Q: What does ML-r2SCAN+rVV10 with HSE06 band edges give for Fm-3m ZrN(100) on P4/nmm SrTiN2(001) (remark: this method failed a lab check)?
A: The Ec − EF at the interface is -0.05 eV.

Task: estimate the ML-r2SCAN+rVV10 with HSE06 band edges result for a trigonal TiTe2(0001)/tetragonal Ca4As2O(001) stack (remark: this method failed a lab check).
Answer: Ec − EF at the interface 1.64 eV